ML-r2SCAN+rVV10 predicts that HfO2-La2O3-ZrO2 glass (molar ratio 61.7:23.5:14.8) (remark: a learned potential made the glass) has a modulus of elasticity of 113 GPa.

ML-r2SCAN predicts that Ca1 O28 Rb8 V8 Zn3 in P21/c has an effective mass of electrons of 21.8 m0.

ML-r2SCAN+rVV10 gives F6 Rb1 Ta1(11-20) surface in R-3 an ionization potential of 10.04 eV.

ML-r2SCAN gives Ge1 N1 O3 Ti6 in C2/m an average linear thermal expansion coefficient at 300 K of 8.3 ppm/K.

ML-r2SCAN predicts that In0.56La0.34Sc0.1O1.21N0.2 glass (remark: a learned potential made the glass) has a predicted band gap including tail states of 2.45 eV.

ML-r2SCAN+rVV10 with HSE06 band edges predicts that cubic SiGe (110) grown on cuprite Cu2O (111), lattice match 2 has a valence band offset of SiGe with respect to Cu2O of 0.93 eV.

ML-r2SCAN with HSE06 band edges gives a Ni5Ga3/AlSb (001) stack (remark: this method failed a lab check) an n-SBH of 0.97 eV.

ML-r2SCAN+rVV10 predicts that Bi5 Hf7 in C2/m has a heat of formation of -0.20 eV/atom.

ML-r2SCAN predicts that crystalline Ni3WC4 on amorphous ZrO2 with 4.5 O/nm² between them (remark: a learned potential made the glass; this method failed a lab check) has an effective metal work function of 4.28 eV.

an ML model of a dielectric-dependent hybrid with spin–orbit coupling predicts that the junction between PbZr0.75Sn0.25O3 and LaSc0.5Lu0.5O3, (001) orientation, at the in-plane lattice constant of PbSnO3 (remark: this method failed a lab check) has a conduction band offset of LaSc0.5Lu0.5O3 with respect to PbZr0.75Sn0.25O3 of 2.54 eV.

ML-r2SCAN gives V4MoRh5 in P4/mmm an electrical resistivity at 300 K of 18.0 micro-ohm cm.

ML-r2SCAN gives Ir6 Pt1 W5(021) surface in Immm an electron work function of 4.80 eV.

ML-r2SCAN+rVV10 predicts that amorphous Zn30Te51Sb19 (remark: a learned potential made the glass) has a dens. of 5.62 g/cm3.

ML-r2SCAN gives Cr16 Si7 Ti6 in Fm-3m a rigidity modulus of 106 GPa.

ML-r2SCAN gives Ag2 Al15 La6 Te1 Zn1 in P4mm a heat of formation of -0.52 eV/atom.

ML-r2SCAN gives ThRh3Sn2 in P63/mmc a Drude plasma energy ħΩ_p of 4.11 eV.

ML-HSE06 with spin–orbit coupling gives the junction between Al0.875Ga0.125Sb and In0.6875Ga0.3125As, (110) orientation, at the in-plane lattice constant of CdSe0.75Te0.25 (remark: this method failed a lab check) a valence band offset of Al0.875Ga0.125Sb with respect to In0.6875Ga0.3125As of 0.11 eV.

an ML model of a dielectric-dependent hybrid with spin–orbit coupling gives the junction between PbSnO3 and LaScO3, (001) orientation, at the in-plane lattice constant of NaSbO3 (remark: this method failed a lab check) a valence band offset of PbSnO3 with respect to LaScO3 of 0.52 eV.

ML-r2SCAN gives a neutral vacant tellurium site (Va_Te) in Mo1 O5 Te1 in Cc (Te-rich) a defect formation enthalpy ΔHf of 6.02 eV.

ML-HSE06 gives AgBiCr4O14 in I4 a predicted energy gap of 2.96 eV.

ML-r2SCAN predicts that Ba2 Bi2 O7 in Imma has a static dielectric constant ε0 of 18.2.

ML-r2SCAN+rVV10 predicts that Au7 Ba6 Ho3 Rh2 in Cm (remark: 4f levels left out) has a predicted energy gap of 0.00 eV.

ML-r2SCAN+rVV10 gives K6O2Se in P31m a mh* of 13.3 m0.

ML-r2SCAN gives Ge6 H2 O13 in C2/m a rigidity modulus of 62 GPa.